All values below are estimates from a machine-learned model of what the named method would give, not calculations or measurements. Some random noise has been added.

With exchange and correlation described by ML-predicted DFT (r2SCAN), the interfacial segregation energy (energy at the preferred interface site, taking the semiconductor interior as zero) for Sc3Si5 on Si(001) with a single Cr interstitial at the interface (remark: an idealized interface) is -1.9 eV.
With exchange and correlation described by ML-predicted DFT (r2SCAN), the relaxed work of separation for TiN(001) in contact with rock salt-structured TaN(001) across an interface containing 7.8 atoms of Si per square nanometre (remark: not checked against measurements) is 1.3 J m⁻².
Our ML-predicted hybrid DFT (HSE06) estimate of the binding energy (positive if they attract) (between neutral defects) for Hf at an interstitial site complexed with a Te substitutional in elemental silicon-I is about 0.5 eV.
In this work, the interfacial segregation energy for the Ru interstitial at the interface of K on Si(111) (remark: an idealized interface) at the ML-predicted DFT (r2SCAN) level is about -1.20 eV.
For a nearest-neighbor Ti_{i}–Ag_{i} pair in zinc-blende gallium phosphide (F-43m), we find the ML-predicted hybrid DFT (HSE06) pair binding energy for neutral defects (energy released on pairing) to be 0.6 eV.
